Source of all values: a machine-learned model estimating the named method's output, not calculations or measurements. Some random noise has been added.

ML-predicted r2SCAN predicts the relaxed separation energy per unit area for the NiAl(110)-on-Si-ended CoSi(111) (FeSi structure) interface carrying 3.0e14 atoms/cm² of Cl (remark: not checked against measurements) to be about 0.89 J/m².
The ML-predicted r2SCAN+rVV10 functional places the relaxed work of separation (impurity left on the energetically preferred surface) for the Ag(001)/Nb2O5(111) (B-type pentoxide structure) interface after the addition of Si at 4.0 atoms per nm² (remark: this method failed a lab check: a work of adhesion's change between two substrates) at about 1.17 J/m2.
The relaxed separation energy per unit area for a film of CuZn(110) on K2NiF4-type Sr2TiO4(001) with 1/4 ML of H at the interface (remark: not checked against measurements), according to ML-predicted r2SCAN, is 0.6 J/m².
Using ML-predicted r2SCAN, we find that the bulk-to-interface transfer energy (dopant energy at the best interface site minus that in the semiconductor) for Fe3Si (D03) on Si(111) with Na at an interstitial site at the interface (remark: an idealized interface) is -2.2 eV.
The association energy (energy released on pairing, with all species neutral) obtained with ML-predicted HSE06 for Cl on the Se sublattice next to a single Al atom replacing Zn in zinc-blende ZnSe is 0.5 eV.
Note that the ML-predicted HSE06 pair binding energy (neutral charge states, negative if unbound) for the first-neighbour pair formed by the Co-on-Si substitution and substitutional H on the Si site in Si (Fd-3m) is 1.97 eV.
Method: ML-predicted HSE06; property: pair binding strength (energy by which the neutral pair lies below its separate neutral constituents); structure: a complex of Sn at a site normally held by Ge and S occupying one Ge site at nearest-neighbour separation in germanium; value: about 0.7 eV.
With ML-predicted HSE06, the complex binding energy (sum of the two neutral formation energies minus that of the neutral pair) for the Si_O substitutional defect and W at a site normally held by Hf on neighbouring sites in polar orthorhombic HfO2 is about 0.35 eV.
Next is a layer of Rh(001) on a substrate of BaWO4(001) (scheelite structure) with N at a coverage of 1/4 ML sandwiched between them (remark: not checked against measurements), where ML-predicted r2SCAN puts the relaxed work of separation (impurity left on the energetically preferred surface) at about 0.3 J/m².
When a defect pair in InGaZnO4 (P2/m) with the Mn-on-Ga substitution next to Mn at a site normally held by Zn (remark: all defects neutral) is treated with ML-predicted HSE06, the pair binding energy is 0.6 eV.
As for the interface between CuZn(110) and CuAl2-type Ni2B(101) containing a sheet density of 6.3e14 S atoms per cm² (remark: not checked against measurements), the relaxed adhesion energy (work per area to split the interface, minimized over which surface keeps the impurity) with ML-predicted r2SCAN comes out at 1.0 J/m².
The neutral-pair binding energy (positive when the pair is more stable than its separate neutral parts) for Pd occupying one Si site in the first coordination shell of vanadium substituting for Si in Si (Fd-3m), according to ML-predicted HSE06, is 2.1 eV.
The value we adopt for the ML-predicted HSE06 pairing energy (isolated neutral defects minus neutral pair, positive if bound) of the first-neighbour pair formed by an interstitial Cu atom and the C_i defect in Al2O3 (C2/m) is 3.57 eV.
For reference, the ML-predicted r2SCAN interfacial work of separation (both surfaces relaxed, impurity retained by the one that binds it more strongly) for Au(111) bonded to Ti-ended TiB2(0001) (aluminium diboride structure) with B at 3.6 atoms per nm² in between (remark: not checked against measurements) is 4.2 J/m2.
Result for a substitutional Ge atom where Na meets Si(110) (remark: an idealized interface), ML-predicted r2SCAN level, minimum segregation energy (interface minus semiconductor interior, at the most favourable site): about -0.7 eV.
Q: What is the ML-predicted r2SCAN+rVV10 interfacial work of separation for the interface between W(110) and ZrO2(110) (polar orthorhombic hafnia structure) containing N at a coverage of 0.68 ML (remark: this method failed a lab check: a work of adhesion's change between two substrates)? A: 1.0 J/m².
The ML-predicted r2SCAN functional places the segregation energy (best interface site versus semiconductor bulk, negative values favour pile-up) for Mo (bcc) on Si(110) with the C_i defect at the interface (remark: an idealized interface) at -2.2 eV.
The pair dissociation energy (energy needed to split the neutral pair into isolated neutral defects) for Br on the O sublattice adjacent to substitutional Si on the O site in BeO, according to ML-predicted HSE06, is about 3.6 eV.
